Estimates, from a fitted model

Columns: ML-estimated band gap [eV]; ML-estimated formation enthalpy [eV/atom]; ML-estimated Debye temperature [K]; ML-estimated modulus of rigidity [gigapascals]
Y$_2$BaO$_4$ is 5.22 -3.68 430 63
InYbBa$_2$Te$_5$ is 1.14 -1.45 160 16
Zr$_{0.06}$Nb$_{1.94}$S$_5$ is 0.93 -1.00 290 26
In$_{0.8}$Ga$_{0.2}$N is 1.26 -0.20 420 65
K3LaV2Se8 is 1.38 -1.23 160 9
As0.8P0.2 is 0.36 0.00 240 24
Ti$_4$Ba$_5$O$_{13}$ is 3.38 -3.41 380 57
Sn$_2$H$_{18}$C$_6$S is 4.29 -0.06 220 4.7